Source of all values: a machine-learned model estimating the named method's output, not calculations or measurements. Some random noise has been added.

As for the Al(111)/Si3N4(10-10) (β-silicon nitride structure) interface after the addition of 10.2 atoms/nm² of N (remark: not checked against measurements), the relaxed work of separation (impurity left on the energetically preferred surface) with ML-estimated r2SCAN comes out at 2.3 J/m².
This section concerns an extra Cr atom between lattice sites directly beside an interstitial N atom in cuprite Cu2O, whose association energy (energy released on pairing, with all species neutral) in ML-estimated HSE06 is 4.8 eV.
For Bi substituting for O and interstitial Au on neighbouring sites in cuprite Cu2O, the ML-estimated HSE06 neutral-pair binding energy (positive when the pair is more stable than its separate neutral parts) is 1.1 eV.
For a system consisting of LiNbO3(11-20) (lithium niobate structure) coated with In(101), with 4.3 atoms/nm² of P at the boundary (remark: not checked against measurements), the ML-estimated r2SCAN relaxed work of adhesion is 0.4 J/m².
The entry for Se at a site normally held by Ge at the interface of VSi2 on Ge(001) (remark: an idealized interface) records the ML-estimated r2SCAN interface segregation energy as -2.6 eV.
With the ML-estimated r2SCAN functional, the segregation energy (energy change on moving the dopant from inside the semiconductor to its most stable interface site) for the Zr3Si2/Ge(110) interface with Ni at an interstitial site (remark: an idealized interface) works out to -1.7 eV.
The ML-estimated r2SCAN value of the interfacial segregation energy for one Mg atom in place of a host Si atom at the interface that Si(111) forms with VGe2 (remark: an idealized interface) is -2.8 eV.
As for the Re(0001)-on-tetragonal zirconia-type HfO2(101) interface carrying N at an areal density of 8.9 nm^-2 (remark: not checked against measurements), the relaxed work of separation (cost per unit area of detaching the film, with the impurity on the more favourable face) with ML-estimated r2SCAN comes out at 1.2 J/m².
